Ca2NF (R3m) by ML-r²SCAN+U and HSE06 -> C13 36 GPa
Ca5NdTaNi2O11 (P-1), at 300 K by ML-r²SCAN+U -> median phonon MFP for thermal transport 23 nm